compound; method; remark; electron barrier [eV]
interface between HfSn and GaN(10-10); ML-r2SCAN with HSE06 band edges; this method failed a lab check; 0.50
interface between K and ZnTe(001); ML-r2SCAN with HSE06 band edges; this method failed a lab check; 0.54
interface between Rh3Te2 and 6H-SiC(0001); ML-r2SCAN with HSE06 band edges; this method failed a lab check; 1.10
Ti2N on CdSe(0001); ML-r2SCAN with HSE06 band edges; this method failed a lab check; -0.46
interface between TaC and 6H-SiC(000-1); ML-r2SCAN with HSE06 band edges; this method failed a lab check; 0.08
V3B2 on SiGe(001); ML-r2SCAN with HSE06 band edges; this method failed a lab check; 0.62
interface between ZrNi3 and α-Ga2O3(0001); ML-r2SCAN with HSE06 band edges; this method failed a lab check; 0.32
interface between Nb4N5 and O-terminated diamond(111); ML-r2SCAN with HSE06 band edges; this method failed a lab check; 3.45